YScZnAl (space group F-43m); ML-DFT-r2SCAN; formation enthalpy -0.43 eV/atom
EuFeF6 (space group Fm-3m); ML-r2SCAN+U; formation enthalpy -3.28 eV/atom
AgNiTe (space group C2/m); ML-DFT-r2SCAN; formation enthalpy -0.06 eV/atom
C5H8Cl4O4 (space group Cc); ML-r2SCAN+rVV10; formation enthalpy -0.56 eV/atom
Ti2IrCuGe2 (space group I-42d); ML-DFT-r2SCAN; formation enthalpy -0.65 eV/atom
Ca2ScFe2Rh (space group I4/m); ML-revTPSS; formation enthalpy -0.06 eV/atom
Y9Mg6ZrRh2 (space group Cmmm); ML-DFT-r2SCAN; formation enthalpy -0.25 eV/atom
Ag3YI6 (space group P21/c); ML-r2SCAN+rVV10; formation enthalpy -0.80 eV/atom
Sm2Gd2Cu2TiO10 (space group P-1); ML-r2SCAN+U+rVV10; formation enthalpy -3.08 eV/atom
Sr2NiPtO6 (space group P21/c); ML-r2SCAN+U; formation enthalpy -1.83 eV/atom
Li2Sn2O5 (space group Aem2); ML-DFT-r2SCAN; formation enthalpy -1.95 eV/atom
NaCsI2 (space group I4/mcm); ML-DFT-r2SCAN; formation enthalpy -1.58 eV/atom